Values estimated by a neural network for known or invented materials (not calculations).

| formula | symmetry | case | functional | barrier height for migration [eV] |
|---|---|---|---|---|
| La3Ag5Ge7Te3S18 | Cmc21 | Ag diffusion via vacancies, ion charge: 1, path: the easiest | ML-HSE06 on a learned potential's paths | 0.56 |